Task: estimate the ML-r²SCAN+rVV10 result for antiperovskite Ti₃AlN(110) grown on hexagonal Si₃N₄(11-20) (remark: this method failed a lab check).
Answer: work of separation W_sep 4.30 J/m2

Task: estimate the ML model of a dielectric-dependent hybrid + SOC result for a BiGaO₃/LaLuO₃ heterostructure grown on NdScO₃(001) (remark: this method failed a lab check).
Answer: CBM of LaLuO₃ relative to BiGaO₃ 3.16 eV

Task: estimate the ML-r²SCAN result for the (221) surface of MgPd₆Au₂ (P4₂/mnm).
Answer: work function 4.91 eV

Q: What does ML-DD-r²SCANH with spin-orbit coupling give for Al₂GeTe (I-42d)?
A: The predicted bandgap energy is 1.62 eV.

Q: What does ML-HSE06 give for substitutional P on the Se site (P_Se) in Al₄ZnSn₂Se₃O₈ (Pm) (remark: further charges may be stable)?
A: The transition level ε(0/-1) measured from the VBM is 1.16 eV.

Task: estimate the ML-r²SCAN result for a solid solution of beryllium in copper at a temperature of 750 K.
Answer: grain boundary segregation free energy -0.40 eV

Q: What does ML-r²SCAN+rVV10 give for CrIr2O7 (Cmc21)?
A: The plasma frequency is 1.75 eV.

Q: What does ML-r²SCAN give for V₃Pt₄Be₇Si (Fm-3m)?
A: The shear modulus G is 104 GPa.